compound & theory & free energy change per solute atom on segregation from the bulk to grain boundaries [eV] \\
\hline
tantalum containing dissolved gold at 500 kelvin & ML-r2SCAN meta-GGA & -0.6 \\
silver containing dissolved potassium at 500 kelvin & ML-r2SCAN meta-GGA & -0.9 \\
rhodium containing dissolved hafnium at 800 kelvin & ML-r2SCAN meta-GGA & -0.3 \\
palladium containing dissolved niobium at 800 kelvin & ML-r2SCAN meta-GGA & -0.1 \\
aluminum containing dissolved rhenium at 450 kelvin & ML-r2SCAN meta-GGA & -0.3 \\
aluminum containing dissolved zinc at 800 kelvin & ML-r2SCAN meta-GGA & -0.2 \\
molybdenum containing dissolved zinc at 450 kelvin & ML-r2SCAN meta-GGA & -0.6 \\
aluminum containing dissolved oxygen at 550 kelvin & ML-r2SCAN meta-GGA & -0.3 \\